ML-r2SCAN with HSE06 band edges gives Mg substituting for Y (Mg(Y)) in O4PY (I41/amd) (in the growth that favours it most) (remark: further charges may be stable) a midgap formation energy of -0.41 eV. ML-r2SCAN+rVV10 with HSE06 band edges gives single-layer Bi2Te3 in contact with Os(0001) (remark: this method failed a lab check) a Schottky barrier Φ_n of -0.68 eV. ML-r2SCAN predicts that AsCs4O20P3Ti4 (Pna21) has an electron effective mass of 13.3 m_e. ML-r2SCAN+rVV10 gives amorphous Ge62Sb16Te22 (remark: a learned potential made the glass) a ρ of 5.53 g cm⁻³. ML-r2SCAN with HSE06 band edges predicts that Zr3Au on AlN(10-10) (remark: this method failed a lab check) has a Schottky barrier Φ_n of 2.43 eV. ML-r2SCAN predicts that a Nb3O24Sc11(1-10) slab (P1) has a specific surface energy of 1.13 J m⁻². ML-r2SCAN+rVV10 predicts that the (107) surface of CuGa2AsTe2 (I-4m2) has a specific surface energy of 0.61 J m⁻². ML-r2SCAN predicts that a Gd2O3(010) slab (C2/m) (from the bulk band edges) has an ionization potential (IP) of 4.61 eV. ML-RPBE gives an O2TeU2(21-34) slab (R-3) a nitrogen adsorption energy calculated with the RPBE functional of -0.88 eV. an ML model of a learned potential gives amorphous Ga22Ge11S67 a ρ of 2.83 g cm⁻³. ML-r2SCAN gives Ti(SeO3)2 (R3) a static dielectric constant of 18.8. ML-HSE06 on a learned potential's paths gives Nb diffusion via vacancies in NbO12Y5Zr (P1) (ion charge: 1, path: the easiest) a migration barrier of 2.70 eV.